Surrogate-model predictions (not simulated directly)

Calculations on Cs3NaAg2Br4N2O18 in C2/c, #15 with ML-r2SCAN shifted to the HSE06 gap yield a limiting efficiency of a 0.5-micrometre-thick solar cell based on the direct absorption spectrum of 2.5 %.
With ML-r2SCAN+rVV10 shifted to the HSE06 gap, we obtain for Sr3As2O in P4/mbm, #127 a limiting efficiency of a 0.5-micrometre-thick solar cell based on the direct absorption spectrum of 20.2 %.
With ML-r2SCAN shifted to the HSE06 gap, we obtain for K3HfMgCl3F6 in P-1, #2 a limiting efficiency of a 0.5-micrometre-thick solar cell based on the direct absorption spectrum of 0.0 %.
Calculations on PtTiSF6 in P2_1, #4 with ML-r2SCAN+U shifted to the HSE06 gap yield a limiting efficiency of a 0.5-micrometre-thick solar cell based on the direct absorption spectrum of 3.9 %.
With ML-r2SCAN shifted to the HSE06 gap, we obtain for Rb3NaIrO4 in C2/c, #15 a limiting efficiency of a 0.5-micrometre-thick solar cell based on the direct absorption spectrum of 6.3 %.
Calculations on FrRbCu2Bi2 in Cm, #8 with ML-r2SCAN+rVV10 shifted to the HSE06 gap yield a limiting efficiency of a 0.5-micrometre-thick solar cell based on the direct absorption spectrum of 19.5 %.
With ML-r2SCAN+rVV10 shifted to the HSE06 gap, we obtain for SrHgMo2O8 in P1, #1 a limiting efficiency of a 0.5-micrometre-thick solar cell based on the direct absorption spectrum of 0.1 %.
Calculations on AcSm3AlO4F7 in R-3m, #166 with ML-r2SCAN shifted to the HSE06 gap yield a limiting efficiency of a 0.5-micrometre-thick solar cell based on the direct absorption spectrum of 0.0 %.
Calculations on BaSrCe2O6 in Pmc2_1, #26 with ML-r2SCAN shifted to the HSE06 gap yield a limiting efficiency of a 0.5-micrometre-thick solar cell based on the direct absorption spectrum of 0.0 %.
With ML-r2SCAN shifted to the HSE06 gap, we obtain for K2UTe2O10 in Pnma, #62 a limiting efficiency of a 0.5-micrometre-thick solar cell based on the direct absorption spectrum of 0.0 %.
Calculations on Zr3N4 in P-43m, #215 with ML-r2SCAN shifted to the HSE06 gap yield a limiting efficiency of a 0.5-micrometre-thick solar cell based on the direct absorption spectrum of 17.5 %.
Calculations on BaSr2Rh2O6 in Fm-3, #202 with ML-r2SCAN+U shifted to the HSE06 gap yield a limiting efficiency of a 0.5-micrometre-thick solar cell based on the direct absorption spectrum of 12.5 %.
With ML-r2SCAN shifted to the HSE06 gap, we obtain for SnGe2O4 in P4_2/mbc, #135 a limiting efficiency of a 0.5-micrometre-thick solar cell based on the direct absorption spectrum of 4.3 %.
Calculations on KRb3Au6S5 in P31m with ML-r2SCAN+rVV10 shifted to the HSE06 gap yield a limiting efficiency of a 0.5-micrometre-thick solar cell based on the direct absorption spectrum of 2.3 %.
Calculations on Li2Ca2(SO4)3 in P2_13, #198 with ML-r2SCAN shifted to the HSE06 gap yield a limiting efficiency of a 0.5-micrometre-thick solar cell based on the direct absorption spectrum of 0.0 %.
Calculations on Tm2OS2 in P2_1/c, #14 with ML-r2SCAN shifted to the HSE06 gap yield a limiting efficiency of a 0.5-micrometre-thick solar cell based on the direct absorption spectrum of 0.3 %.
Calculations on Bi4Mg3P2O14 in P-1, #2 with ML-r2SCAN shifted to the HSE06 gap yield a limiting efficiency of a 0.5-micrometre-thick solar cell based on the direct absorption spectrum of 0.0 %.
Calculations on Ca2LuSbO6 in Pm, #6 with ML-r2SCAN shifted to the HSE06 gap yield a limiting efficiency of a 0.5-micrometre-thick solar cell based on the direct absorption spectrum of 0.0 %.
Calculations on Ag2HgMoPbI3Cl6 in R3, #146 with ML-r2SCAN+rVV10 shifted to the HSE06 gap yield a limiting efficiency of a 0.5-micrometre-thick solar cell based on the direct absorption spectrum of 10.6 %.
Calculations on Na7O2BrCl2 in I4/mmm, #139 with ML-r2SCAN shifted to the HSE06 gap yield a limiting efficiency of a 0.5-micrometre-thick solar cell based on the direct absorption spectrum of 0.9 %.
With ML-r2SCAN shifted to the HSE06 gap+SOC, we obtain for K2LiBiF6 in Fm-3m, #225 a limiting efficiency of a 0.5-micrometre-thick solar cell based on the direct absorption spectrum of 0.1 %.
With ML-r2SCAN+rVV10 shifted to the HSE06 gap, we obtain for SbF5 in P4/n, #85 a limiting efficiency of a 0.5-micrometre-thick solar cell based on the direct absorption spectrum of 0.0 %.
Calculations on SrNi(CO3)2 in R-3m, #166 with ML-r2SCAN+U shifted to the HSE06 gap yield a limiting efficiency of a 0.5-micrometre-thick solar cell based on the direct absorption spectrum of 0.1 %.
Calculations on KRbCu2Cl6 in R-3 with ML-r2SCAN+rVV10 shifted to the HSE06 gap yield a limiting efficiency of a 0.5-micrometre-thick solar cell based on the direct absorption spectrum of 19.3 %.
Calculations on C6H5NO7SnSe in P-1, #2 with ML-r2SCAN+rVV10 shifted to the HSE06 gap yield a limiting efficiency of a 0.5-micrometre-thick solar cell based on the direct absorption spectrum of 3.9 %.
With ML-r2SCAN+U shifted to the HSE06 gap, we obtain for Sr2LaWO6 in C2/m a limiting efficiency of a 0.5-micrometre-thick solar cell based on the direct absorption spectrum of 6.2 %.
Calculations on KSrCoCl5 in C2/c, #15 with ML-r2SCAN+U+rVV10 shifted to the HSE06 gap yield a limiting efficiency of a 0.5-micrometre-thick solar cell based on the direct absorption spectrum of 0.0 %.
Calculations on NbMoO2Br4 in C2/c, #15 with ML-r2SCAN+U shifted to the HSE06 gap yield a limiting efficiency of a 0.5-micrometre-thick solar cell based on the direct absorption spectrum of 15.5 %.
With ML-r2SCAN shifted to the HSE06 gap, we obtain for Ca2Y3Sb3O14 in R-3m, #166 a limiting efficiency of a 0.5-micrometre-thick solar cell based on the direct absorption spectrum of 0.0 %.
With ML-r2SCAN shifted to the HSE06 gap, we obtain for Zn3Ti3O6(BO3)2 in P-62m, #189 a limiting efficiency of a 0.5-micrometre-thick solar cell based on the direct absorption spectrum of 0.1 %.
With ML-r2SCAN+rVV10 shifted to the HSE06 gap, we obtain for C18H28N2Ca2 in P1, #1 a limiting efficiency of a 0.5-micrometre-thick solar cell based on the direct absorption spectrum of 0.9 %.
Calculations on TiVO4 in I4_1md, #109 with ML-r2SCAN+U shifted to the HSE06 gap yield a limiting efficiency of a 0.5-micrometre-thick solar cell based on the direct absorption spectrum of 10.8 %.